# Predictions of a model fitted to DFT for known or invented materials

| Crystal | Space group | Method | Refractive index n (λ = 589 nm) |
|---|---|---|---|
| CaCoB5S10 | P2_1/m, #11 | ML-r²SCAN+U shifted to the HSE06 gap | 3.04 |
| Li3HPo | Pm-3m | ML-r²SCAN+rVV10 shifted to the HSE06 gap | 2.65 |
| Na2UTeO6 | P2_1/c, #14 | ML-r²SCAN+U shifted to the HSE06 gap | 2.23 |
| Cu5Ag3(P2S6)2 | C2/c, #15 | ML-r²SCAN+rVV10 shifted to the HSE06 gap | 2.82 |
| Cs2PuB2Se7 | C2/c | ML-r²SCAN shifted to the HSE06 gap | 2.46 |
| Rb2LiPdF6 | I4/mmm | ML-r²SCAN shifted to the HSE06 gap | 1.65 |
| AgAu(BF4)2 | P-3m1, #164 | ML-r²SCAN shifted to the HSE06 gap | 1.48 |
| Ra4SbPO | Cmcm, #63 | ML-r²SCAN+rVV10 shifted to the HSE06 gap | 3.33 |